According to ML-r²SCAN, Cu61Zr19Co9B11 glass (at.%) (remark: a learned potential made the glass; the modulus is about 15% above a fully relaxed glass's) has a Young's modulus E of 104 GPa.
At the ML-r2SCAN+rVV10 level, amorphous Al67Fe22La11 oxide (remark: a learned potential made the glass) shows a Young's modulus E of 126 GPa.